Surrogate-model predictions

Q: What does ML-r2SCAN+rVV10 give for an Al(110)/SrZn2P2(0001) stack (remark: this method failed a lab check: work of separation)?
A: The work per unit area to separate the interface into two free surfaces is 0.97 J/m2.

Q: What does ML-r2SCAN+rVV10 give for a BaNbO3(100)/AuSn4(010) stack?
A: The work per unit area to separate the interface into two free surfaces is 1.03 J/m2.